Approximate values from a learned model.

We ran ML-r2SCAN+rVV10 with HSE06 band edges on BP(110) (F$\bar{4}$3m)/BaSnO$_{3}$(110) (Pm$\bar{3}$m), fit 3 and found that its valence-band edge of BP above that of BaSnO$_{3}$ is 2.40 eV.

We ran ML-r2SCAN+rVV10 with HSE06 band edges on Fd-3m La2Zr2O7(110) on Fm-3m HfO2(110) and found that its valence-band edge of La$_{2}$Zr$_{2}$O$_{7}$ above that of HfO$_{2}$ is -0.60 eV.

When Pd on S's site in KLuMg6S8 (Fm-3m) is calculated with ML-HSE (remark: further charges may be stable), the (0/-1) charge transition level above the VBM is 2.33 eV.

We ran ML-r2SCAN+rVV10 on a (001)-oriented plumbic oxide surface (Pnma, No. 62) and found that its work function Φ is 6.89 eV.

When Al at infinite dilution in fcc copper is calculated with ML-r²SCAN, the ΔH$_{sol}$ (elemental solute reference) is -0.76 eV.

When MgIr$_{2}$NbAg (P4/mmm, No. 123) is calculated with ML-r²SCAN, the predicted VBM–CBM gap is 0.00 eV.

When Au$_{5}$Sn/InAlAs$_{2}$(110) is calculated with ML-r2SCAN with HSE06 band edges (remark: this method failed a lab check), the barrier height Φ$_{Bn}$ is 0.73 eV.

We ran ML-r²SCAN on Mg$_{5}$Pd$_{3}$ (P2, No. 3) and found that its bulk modulus K is 77 GPa.

We ran ML-r2SCAN+rVV10 on C$_{7}$H$_{10}$ClN (Pca2$_{1}$, No. 29) and found that its conduction-band effective mass is 4.3 mₑ.

We ran an ML model of a dielectric-dependent hybrid+SOC on KTaO$_{3}$/CaZr$_{0.75}$Sn$_{0.25}$O$_{3}$ grown on PrScO$_{3}$(001) (remark: this method failed a lab check) and found that its conduction-band edge of CaZr$_{0.75}$Sn$_{0.25}$O$_{3}$ above that of KTaO$_{3}$ is 2.27 eV.

When the neutral aluminum vacancy in Al$_{2}$Ga$_{4}$Sb$_{3}$P$_{3}$ (P$\bar{6}$2c, No. 190) (Al-rich) is calculated with ML-r2SCAN+rVV10, the energy of formation is 2.76 eV.

When amorphous SiMgBON (28.7 at.% Si, 6 at.% Mg, 2.6 at.% B, 53.3 at.% O and 9.4 at.% N) is calculated with ML-r2SCAN+rVV10 (remark: a learned potential made the glass), the energy of formation ΔE$_{f}$ is -2.60 eV atom⁻¹.

When the a-SiO$_{2}$/a-HfO$_{2}$ interface with BO_x interlayer (B dose 3.6×10¹⁴ cm⁻²) is calculated with ML-r²SCAN (remark: a learned potential made the glass; this method failed a lab check; the HfO2 is largely crystalline), the ΔV$_{th}$ is -0.140 V.

When Sr migration by the vacancy mechanism in Sr4EuO(BO3)3 (Cm) (charge: 2, path: the easiest) is calculated with ML-r2SCAN on a learned potential's paths, the E$_{mig}$ is 0.87 eV.

When Li6BiSb (R-3m) is calculated with ML-HSE, the electronic dielectric constant is 8.4.

When a (110)-oriented Hf$_{2}$RhGa$_{2}$ surface (P4/mbm, No. 127) is calculated with ML-r²SCAN, the work function Φ is 4.05 eV.